Output of a DFT surrogate for possibly hypothetical materials.

| formula | symmetry | method | static dielectric constant ε0 |
|---|---|---|---|
| Ba6TeSe3S2 | C2/m | ML-r2SCAN and r2SCAN+rVV10 | 12.6 |
| Sm2TiO5 | Pnma | ML-r²SCAN | 15.8 |